Machine-learning estimates, not calculations

Formula, Symmetry, Case, Functional, Result
α-Al2O3, -, C-on-O substitution as a nearest neighbour of Li at a site normally held by Al, ML-predicted HSE06, equilibrium binding energy at the valence band's top 2.77 eV
h-BN, P63/mmc, Mo_B-O_N pair, surrogate HSE06, stabilization energy of the pair in Mo_B(-1) + O_N(+1) → Mo_B–O_N(0) 3.18 eV
monoclinic HfO2, -, complex of a Fe_Hf substitution and P replacing an O atom, ML-predicted HSE06, binding energy when E_F lies at the host's own trapped hole's level 0.87 eV
hexagonal GaN, -, first-neighbour pair formed by P occupying one Ga site and a single Co interstitial, ML-predicted HSE06, binding energy (positive if they attract) (Fermi level at the valence band's top) -1.8 eV